Rough figures, taken from calculations and perturbed at random.

We consider interstitial F diffusion in rhombohedral LaAlO3 (charge state +1) (remark: r2SCAN's barrier changed by +0.34 eV from the smaller supercell to the larger, so it may not be converged in the cell's size; At the highest saddle the closed shell isn't the lowest electronic state), for which the approximate r²SCAN three-dimensional diffusion barrier (upper limit) is about 2.4 eV.
Next is Ta migration by the interstitial mechanism in HfO2 (Pca21, polar orthorhombic, charge +5), where approximate r²SCAN puts the upper-bound migration barrier for 2D percolation within the (0 1 0) plane at about 2.8 eV.
Approximate r²SCAN puts the upper-bound migration barrier for 2D percolation within the (0 0 1) plane for diffusion of Al-site Mg via Al vacancies in θ-Al2O3 (charge state -4) at about 3.02 eV.
For the three-dimensional diffusion barrier (upper limit) for diffusion of O-site S via O vacancies in α-quartz GeO2 (charge state 0) (remark: The program warned of excitonic_instability at the lowest form or on the highest hop, so an electronic state may not be the lowest; At the highest saddle the closed shell isn't the lowest electronic state), the approximate r²SCAN value is 4.00 eV.
If approximate r²SCAN is used for interstitial Cl diffusion in tetragonal SnO (charge state -1), the resulting three-dimensional diffusion barrier (upper limit) is 1.14 eV.
This section concerns interstitial Cl diffusion in ordered zinc blende In0.5Ga0.5As (charge state -1) (remark: The lowest form's or the saddle's largest moves, in the smaller cell and then in HSE06, add up to over 0.8 Å, so HSE06's value is less sure), whose three-dimensional diffusion barrier (upper limit) in approximate r²SCAN is 0.62 eV.
If approximate r²SCAN is used for diffusion of Ti-site Mg via Ti vacancies in hcp Ti, the resulting three-dimensional diffusion barrier (upper limit) is about 0.6 eV.
In this work, the upper-bound migration barrier for 2D percolation within the (0 0 1) plane for Sn migration by the interstitial mechanism in InGaZnO4 (P2/m, ordered crystalline, charge +4) (remark: In r2SCAN a form with the displaced host atom further from the guest, or the host further rearranged, lies up to 0.9 eV below the lowest compact form) at the approximate r²SCAN level is 1.54 eV.
For interstitial Ar diffusion in corundum Al2O3 (charge state 0) (remark: The lowest form's or the saddle's largest moves, in the smaller cell and then in HSE06, add up to over 0.8 Å, so HSE06's value is less sure), the three-dimensional diffusion barrier (upper limit) expected from approximate r²SCAN is about 2.5 eV.
What does approximate r²SCAN give for the three-dimensional diffusion barrier (upper limit) of interstitial Sn diffusion in β-Ga2O3 (charge state +4) (remark: r2SCAN's barrier changed by +0.36 eV from the smaller supercell to the larger, so it may not be converged in the cell's size; In r2SCAN a form with the displaced host atom further from the guest, or the host further rearranged, lies up to 0.5 eV below the lowest compact form)? about 2.30 eV.
For diffusion of Si-site Ge via Si vacancies in 4H-SiC (charge state -2, unpaired electrons: 2), the three-dimensional diffusion barrier (upper limit) expected from approximate r²SCAN is about 3.67 eV.
For interstitial Mo diffusion in zircon-type ZrSiO4 (charge state +2, unpaired electrons: 2), we find the approximate r²SCAN three-dimensional diffusion barrier (upper limit) to be 4.05 eV.
Q: What is the approximate r²SCAN upper-bound migration barrier for 2D percolation within the (1 0 0) plane for interstitial Co diffusion in orthorhombic Si2N2O (charge state 0, unpaired electrons: 1)? A: about 2.09 eV.
We consider Ca migration by the interstitial mechanism in La2O3 (P-3m1, hexagonal, charge +2), for which the approximate r²SCAN three-dimensional diffusion barrier (upper limit) is 2.77 eV.
We report the approximate r²SCAN three-dimensional diffusion barrier (upper limit) for interstitial Sn diffusion in wurtzite ZnO (charge state +4) (remark: r2SCAN's barrier changed by +0.32 eV from the smaller supercell to the larger, so it may not be converged in the cell's size; In r2SCAN another form that isn't compact lies up to 0.3 eV below the one that the barrier counts from) as 1.77 eV.
With approximate r²SCAN, the upper-bound migration barrier for 2D percolation within the (2 0 -1) plane for interstitial Au diffusion in β-Ga2O3 (charge state +1) is about 1.5 eV.
With the approximate r²SCAN functional, the three-dimensional diffusion barrier (upper limit) for Ar migration by the interstitial mechanism in HfO2 (Pca21, polar orthorhombic, charge 0) works out to 3.17 eV.
